Surrogate-model predictions

Compound  Theory  Remark  Reversible work per unit area to separate the interface into two free surfaces [J/m²]
Sr (111) deposited on RuO₂ (110) (rutile type)  estimated r2SCAN+rVV10  this method has passed no lab check, and failed one on pairs that react  3.36